Machine-learning estimates, not calculations

surrogate HSE06 hybrid DFT gives a potassium atom occupying a zirconium lattice site paired with a zirconium vacancy in monoclinic zirconia (remark: shallow levels aren't counted) a transition level ε(−1/−3) measured from the VBM of 1.99 eV.
surrogate HSE06 hybrid DFT predicts that a tin vacancy paired with chromium in an interstitial position in rutile tin dioxide (P4_2/mnm, No. 136) has an E_bind ((V_{Sn}–Cr_{i})⁺² from V_{Sn}⁰ + Cr_{i}⁺², positive = bound) of 4.12 eV.
ML-estimated HSE06 hybrid DFT predicts that Se on P's site next to interstitial C in zinc-blende GaP (F-43m) has an E_bind ((Se_{P}–C_{i})⁺¹ from Se_{P}⁺¹ + C_{i}⁰, positive = bound) of 0.19 eV.
estimated HSE06 hybrid DFT predicts that Be on Y's site next to Sb on Y's site in cubic Y2O3 (Ia-3) (remark: shallow levels aren't counted) has a transition level ε(+2/+1) measured from the VBM of 0.86 eV.
ML-HSE06 hybrid DFT gives a sulfur atom occupying an oxygen lattice site paired with chlorine in an interstitial position in rutile titanium dioxide (P4_2/mnm, No. 136) (remark: shallow levels aren't counted) a transition level ε(+1/0) measured from the VBM of 2.22 eV.
ML-HSE06 hybrid DFT gives diffusion of interstitial palladium in α-quartz germanium dioxide (q=+3) a migration barrier of 0.8 eV.
ML-HSE06 hybrid DFT gives an arsenic atom occupying a nitrogen lattice site paired with a titanium atom occupying an aluminum lattice site in wurtzite aluminum nitride (P6_3mc, No. 186) an E_bind (Fermi level at the conduction band minimum, positive = bound) of 0.68 eV.
estimated HSE06 hybrid DFT predicts that a boron atom occupying an aluminum lattice site paired with a germanium atom occupying an aluminum lattice site in α-alumina has an E_bind ((B_{Al}–Ge_{Al})⁻¹ from B_{Al}⁰ + Ge_{Al}⁻¹, positive = bound) of 0.68 eV.
ML-HSE06 hybrid DFT gives Ta on Hf's site next to interstitial N in HfO2 (Pca21) an E_bind ((Ta_{Hf}–N_{i})⁻⁵ from Ta_{Hf}⁻⁴ + N_{i}⁻¹, positive = bound) of -0.07 eV.
ML-predicted HSE06 hybrid DFT predicts that Sc on Si's site next to Zn on Si's site in β-Si3N4 (P63/m) (remark: shallow levels aren't counted) has a transition level ε(−1/−2) measured from the VBM of 1.37 eV.
ML-HSE06 hybrid DFT gives a substitutional indium atom paired with a substitutional zinc atom in c-silicon an E_bind (Fermi level at the conduction band minimum, positive = bound) of -0.25 eV.
ML-estimated HSE06 hybrid DFT gives Zn on Ga's site next to interstitial Na in wurtzite GaN (P63mc) an E_bind ((Zn_{Ga}–Na_{i})⁰ from Zn_{Ga}⁻¹ + Na_{i}⁺¹, positive = bound) of 0.71 eV.
surrogate r2SCAN meta-GGA predicts that Ba migration by the vacancy mechanism in AlAs (F-43m) (zinc-blende, on Al's site, paired with a vacancy of Al, charge -4) has a migration barrier of 2.47 eV.
ML-predicted HSE06 hybrid DFT predicts that a strontium atom occupying a silicon lattice site paired with chromium in an interstitial position in α-quartz silica (P3_221, No. 154) has an E_bind ((Sr_{Si}–Cr_{i})⁺¹ from Sr_{Si}⁻¹ + Cr_{i}⁺², positive = bound) of 4.03 eV.
estimated HSE06 hybrid DFT predicts that B on Be's site next to Si on Be's site in wurtzite BeO (P63mc) (remark: shallow levels aren't counted) has a transition level ε(−3/−4) measured from the VBM of 8.99 eV.
surrogate HSE06 hybrid DFT gives an aluminum atom occupying a tungsten lattice site paired with a molybdenum atom occupying a tungsten lattice site in 2H-tungsten diselenide (remark: shallow levels aren't counted) a transition level ε(−2/−3) measured down from the CBM of 0.42 eV.